# Estimates from a network trained on simulations for known or invented materials (not calculations)

Within ML-r²SCAN+rVV10, the Zr₆AgBi₂(10-10) surface (P-62m, #189) is found to have a vacuum work function of 4.0 eV. 1L-Sb₂Te₃/CoSi₂(111) was studied in ML-r²SCAN+rVV10, where its unrelaxed work of adhesion equals 0.7 J/m².